| Crystal | Space group | Theory | Refr. index |
|---|---|---|---|
| Li3V5O14 | P31m, trigonal | ML-r2SCANh, of the electrons alone, at long wavelengths | 2.1 |
| Sr3SnO4 | Pmn2_1, orthorhombic | ML-HSE06 | 2.0 |
| LaMg2GaO5 | I4/mcm, tetragonal | ML-r2SCAN, of the electrons alone, at long wavelengths | 2.0 |
| Zn2O4F | Cc, monoclinic | ML-r2SCAN+U and HSE06 | 1.7 |
| chalcopyrite-ordered Ga2SbAs | - | ML-r2SCAN and r2SCAN+rVV10 | 3.7 |
| Ba3Mn2TiO9 | P6_3/mmc, hexagonal | ML-HSE06 | 2.4 |
| In4BiB3O16 | P-1, triclinic | ML-r2SCAN and HSE06 | 1.9 |
| Mg2VO(PO4)2 | I4cm, tetragonal | ML-HSE06 | 1.60 |
| BaPr2MnS5 | I4/mcm | ML-r2SCAN and PBEsol+U | 2.7 |
| Fe3Ga2(SeO3)6 | P2_1/c, monoclinic | ML-HSE06 | 1.9 |
| AgF2 | Pbca, orthorhombic | ML-HSE06 | 1.9 |
| ClAs4F13 | P-4m2, tetragonal | ML-r2SCAN | 1.50 |
| BiSbO4 | Ibca, orthorhombic | ML-HSE06 | 2.1 |
| Mn2MoF9 | P-4m2, tetragonal | ML-HSE06 | 1.57 |
| BiFeTe3 | R3c, rhombohedral | ML-PBEsol+U | 4.9 |
| KFeAs2O7 | P-1, triclinic | ML-HSE06 | 1.7 |